Estimates, from a fitted model

# ML-estimated band gap [electronvolts]; ML-estimated volume per atom [Å³]; ML-estimated Debye temperature θ_D [kelvins]; ML-estimated highest Γ-point phonon frequency [cm-1]
Li7TaP4: 1.89, 16.46, 409, 482
hexagonal CaYGe4P7 (P63mc, hexagonal): 1.35, 20.8, 375, 404
Ba0.25Sr1.75ZnMoO6: 2.73, 12.66, 382, 819
CsLaSe2: 3.20, 35.8, 188, 160
CuBi(GeSe3)2: 1.15, 25.0, 185, 289
Cs2Mg2W2.85Ta0.15O12: 4.14, 16.49, 292, 1012
tetragonal CuGa0.4In0.6Te2 (I-42d, tetragonal): 1.11, 28.4, 207, 202
Ba0.9Mg0.1Se: 3.22, 33.9, 204, 187
Ga0.92Al0.08P: 2.27, 20.3, 443, 416
Bi2Ga3SSe: 0.71, 25.9, 176, 313
CsZrAgSe3: 1.13, 27.9, 171, 228
Ga0.9Hg0.22Sb0.78Te0.1: 0.51, 28.2, 224, 235
BaAl2GeSe6: 2.54, 26.6, 223, 399
Ta3ICl6: 1.25, 25.0, 168, 405
SnH2C3Se: 2.04, 16.17, 182, 2889
Br4Pt: 1.27, 28.3, 126, 250